Estimates from a network trained on simulations for materials that may not exist:

compound & symmetry & method & high-frequency dielectric constant \\
\hline
Lu$_2$Al$_4$O$_9$ & P-1 & ML-r2SCAN and HSE06 & 3.23 \\